Task: estimate the ML-r2SCAN+rVV10 with HSE06 band edges result for Sr(111) on LaOCl(001) (matlockite structure).
Answer: Φ_Bn 0.48 eV